{"compound": "BaSeO2", "space_group": "P-421m, tetragonal", "system": "absolute temperature 300 K", "method": "ML-r²SCAN+rVV10", "Wigner coherence term as a percentage of total κL": 10}
{"compound": "Ba2BN2Cl", "space_group": "I4132, cubic", "system": "absolute temperature 300 K", "method": "ML-r2SCAN", "Wigner coherence term as a percentage of total κL": 16}
{"compound": "K2Ga2Ti3O10", "space_group": "Fdd2", "system": "at 300 K", "method": "ML-r2SCAN", "Wigner coherence term as a percentage of total κL": 41}
{"compound": "Sm2MnHfO6", "space_group": "P21/c", "system": "at 300 K", "method": "ML-r²SCAN+U", "Wigner coherence term as a percentage of total κL": 14}
{"compound": "La2BiGaO6", "space_group": "P21/c, monoclinic", "system": "absolute temperature 300 K", "method": "ML-r²SCAN+U", "Wigner coherence term as a percentage of total κL": 23}
{"compound": "rhombohedral SmOF", "system": "absolute temperature 300 K", "method": "ML-r2SCAN", "Wigner coherence term as a percentage of total κL": 4}
{"compound": "Ca3Pu3Nb2VO14", "space_group": "Pnma", "system": "at 300 K", "method": "ML-r2SCAN", "Wigner coherence term as a percentage of total κL": 19}
{"compound": "TiOI", "space_group": "Pmmn, orthorhombic", "system": "absolute temperature 300 K", "method": "ML-r²SCAN+U+rVV10", "Wigner coherence term as a percentage of total κL": 1}
{"compound": "Fe2SO4", "space_group": "Pnma, orthorhombic", "system": "absolute temperature 300 K", "method": "ML-r²SCAN+U", "Wigner coherence term as a percentage of total κL": 14}
{"compound": "Ca8N4S", "space_group": "F-43m, cubic", "system": "absolute temperature 300 K", "method": "ML-r2SCAN", "Wigner coherence term as a percentage of total κL": 12}
{"compound": "GeSbTe2Br", "space_group": "Pnma, orthorhombic", "system": "absolute temperature 300 K", "method": "ML-r2SCAN", "Wigner coherence term as a percentage of total κL": 15}
{"compound": "YbCuMo2O8", "space_group": "P2/c, monoclinic", "system": "absolute temperature 300 K", "method": "ML-r2SCAN", "Wigner coherence term as a percentage of total κL": 27}
{"compound": "SmCrTeO6", "space_group": "R32, rhombohedral", "system": "absolute temperature 300 K", "method": "ML-r²SCAN+U", "Wigner coherence term as a percentage of total κL": 3}
{"compound": "Ag2ZnGeS4", "space_group": "I-4, tetragonal", "system": "absolute temperature 300 K", "method": "ML-r2SCAN", "Wigner coherence term as a percentage of total κL": 18}
{"compound": "MgTlReSO7", "space_group": "C2/c, monoclinic", "system": "absolute temperature 300 K", "method": "ML-r2SCAN", "Wigner coherence term as a percentage of total κL": 38}
{"compound": "AlBSe3", "space_group": "Cmc21, orthorhombic", "system": "absolute temperature 300 K", "method": "ML-r²SCAN+rVV10", "Wigner coherence term as a percentage of total κL": 1}
{"compound": "Mg2NiF6", "space_group": "P-31m, trigonal", "system": "absolute temperature 300 K", "method": "ML-r²SCAN+U", "Wigner coherence term as a percentage of total κL": 4}
{"compound": "Ag2SiS3", "space_group": "P212121", "system": "at 300 K", "method": "ML-r2SCAN", "Wigner coherence term as a percentage of total κL": 35}
{"compound": "Al4SnAs2Se", "space_group": "I-42m", "system": "at 300 K", "method": "ML-r²SCAN+rVV10", "Wigner coherence term as a percentage of total κL": 1}
{"compound": "Sr2H3Br", "space_group": "P-3m1, trigonal", "system": "absolute temperature 300 K", "method": "ML-r2SCAN", "Wigner coherence term as a percentage of total κL": 9}
{"compound": "BeSeAsP", "space_group": "I212121, orthorhombic", "system": "absolute temperature 300 K", "method": "ML-r2SCAN", "Wigner coherence term as a percentage of total κL": 0}
{"compound": "Mg3V4(PO4)6", "space_group": "P3m1", "system": "at 300 K", "method": "ML-r2SCAN", "Wigner coherence term as a percentage of total κL": 15}
{"compound": "Zn2Ge2Sb3P", "space_group": "C2", "system": "at 300 K", "method": "ML-r²SCAN+rVV10", "Wigner coherence term as a percentage of total κL": 1}
{"compound": "Cs3Mn2Zn4Te3Se5", "space_group": "P-1, triclinic", "system": "absolute temperature 300 K", "method": "ML-r2SCAN", "Wigner coherence term as a percentage of total κL": 17}
{"compound": "Be2GaAgBi3BTe10", "space_group": "P-1, triclinic", "system": "absolute temperature 300 K", "method": "ML-r²SCAN+rVV10", "Wigner coherence term as a percentage of total κL": 19}
{"compound": "InS2", "space_group": "P-1, triclinic", "system": "absolute temperature 300 K", "method": "ML-r²SCAN+rVV10", "Wigner coherence term as a percentage of total κL": 4}
{"compound": "Zr2In3S9", "space_group": "P21/m, monoclinic", "system": "absolute temperature 300 K", "method": "ML-r²SCAN+rVV10", "Wigner coherence term as a percentage of total κL": 16}
{"compound": "Ga2S3", "space_group": "P21/c, monoclinic", "system": "absolute temperature 300 K", "method": "ML-r²SCAN+rVV10", "Wigner coherence term as a percentage of total κL": 4}
{"compound": "Ga3ScO6", "space_group": "R-3, rhombohedral", "system": "absolute temperature 300 K", "method": "ML-r2SCAN", "Wigner coherence term as a percentage of total κL": 11}
{"compound": "CsK4Sr3LiMg3H18", "space_group": "P1, triclinic", "system": "absolute temperature 300 K", "method": "ML-r2SCAN", "Wigner coherence term as a percentage of total κL": 17}
{"compound": "ZrOTe", "space_group": "P3m1, trigonal", "system": "absolute temperature 300 K", "method": "ML-r²SCAN+rVV10", "Wigner coherence term as a percentage of total κL": 1}
{"compound": "Fr2KGdI6", "space_group": "Fm-3m, cubic", "system": "absolute temperature 300 K", "method": "ML-r²SCAN+rVV10", "Wigner coherence term as a percentage of total κL": 30}